ML estimates for real and hypothetical materials (not first-principles results).

[ML-r2SCAN] Tc2O7 (space group P2_1/c), (001) surface: ionization potential (IP) = 9.00 eV
[ML-r²SCAN+rVV10] P42/mmc PtS(100) on P4/nmm InBi(001) (remark: this method failed a lab check): work of separation (WoS) = 1.21 J/m2